At the ML-DFT (r2SCAN) level, a dilute Mn impurity in hexagonal Ti (P6$_{3}$/mmc) shows a solution energy E$_{sol}$ (elemental solute reference) of 0.12 eV.
At the ML-DFT (r2SCAN) level, a dilute W impurity in cubic Pt (Fm$\bar{3}$m) shows a solution energy E$_{sol}$ (elemental solute reference) of -1.91 eV.
At the ML-r2SCAN+rVV10 level, a dilute Ba impurity in rhombohedral Sb (R$\bar{3}$m) shows a solution energy E$_{sol}$ (elemental solute reference) of -1.12 eV.
At the ML-DFT (r2SCAN) level, a dilute Ga impurity in cubic Ta (Im$\bar{3}$m) shows a solution energy E$_{sol}$ (elemental solute reference) of -0.40 eV.
According to ML-DFT (r2SCAN), a dilute Ba impurity in tetragonal Mg (I4/mmm) has a solution energy E$_{sol}$ (elemental solute reference) of 1.19 eV.
According to ML-DFT (r2SCAN), a dilute Pd impurity in cubic W (Im$\bar{3}$m) has a solution energy E$_{sol}$ (elemental solute reference) of 1.48 eV.
At the ML-r2SCAN+rVV10 level, a dilute W solute in Ge (R-3m) shows a solution energy E$_{sol}$ (elemental solute reference) of 2.68 eV.
At the ML-DFT (r2SCAN) level, a dilute Mg impurity in tetragonal Sn (I4$_{1}$/amd) shows a solution energy E$_{sol}$ (elemental solute reference) of 0.01 eV.